At 300 K, MnPt₂ has an ML-estimated Poisson's ratio of 0.34.
At 300 K, tetragonal LaCo₂As₀.₉Si₁.₁ (I4/mmm) has an ML-estimated Poisson's ratio of 0.23.
At 300 K, H₈In₁₄Se₃Y₂ has an ML-estimated Poisson's ratio of 0.26.